Properties predicted by machine learning for known or invented materials.

Task: estimate the ML-r2SCAN+rVV10 result for monolayer α-In$_2$Se$_3$ (octahedral In down)/Hf(0001).
Answer: unrelaxed work of separation W$_{sep}$ 6.1 J/m²

Task: estimate the ML-HSE06 hybrid DFT result for W$_2$ErSrO$_8$ in I$\bar{4}$, #82.
Answer: electronic contribution to the dielectric constant 4.0

Q: What does ML-HSE06 with spin-orbit coupling give for BaGe3SO9 in P-3m1?
A: The predicted bandgap energy is 4.4 eV.

Task: estimate the ML-r2SCAN meta-GGA result for amorphous 83ZnO–17ZrO$_2$ (mol%) (remark: a learned potential made the glass).
Answer: low-frequency dielectric constant 15

Q: What does ML-r2SCAN meta-GGA give for YNa$_3$CsSi$_6$HO$_{16}$ in Pc, #7?
A: The electron effective mass is 0.5 m_e.

Task: estimate the ML-r2SCAN with HSE06 band edges result for substitutional Zr on the Sc site (ZrSc) in Sc$_2$YN$_3$ in P$\bar{3}$m1, #164 (Δμ at the growth limit of lowest defect ΔH$_f$) (remark: further charges may be stable).
Answer: formation energy (E$_F$ = E$_g$/2) -1.0 eV

Q: What does ML-RPBE give for a (110) slab of Pd$_6$Sn$_5$Co$_2$La$_8$Ca$_3$ in Fm$\bar{3}$m, #225?
A: The H adsorption energy (RPBE) is -0.7 eV.

Task: estimate the ML-r2SCAN+rVV10 with HSE06 band edges result for monolayer antimonene/Ag(100) (remark: this method failed a lab check).
Answer: n-SBH 0.6 eV

Q: What does ML-r2SCAN+rVV10 with HSE06 band edges give for a film of Nb(110) on La$_2$SiO$_5$(100)?
A: The n-SBH is 1.8 eV.

Task: estimate the ML-r2SCAN meta-GGA result for Cu$_4$Ni$_2$Hf$_3$ in P$\bar{6}$2m, #189.
Answer: compression modulus 159 GPa

Q: What does ML-r2SCAN meta-GGA give for Mg$_2$Pu in P6/mmm, #191?
A: The ρ(300 K) is 64 uOhm cm.

Task: estimate the ML-r2SCAN with HSE06 band edges result for a Mn-site vacancy (VMn) in Cr$_3$MnO$_6$ in P2$_1$, #4 (remark: further charges may be stable).
Answer: trap level E$_t$ − E$_v$ (+/0) 0.8 eV